Estimated by a model fitted to DFT

We ran surrogate HSE06 on Se-site I with an adjacent Se vacancy [+3] in zinc-blende ZnSe and found that its energy barrier for diffusion (excluding formation) is 1.74 eV.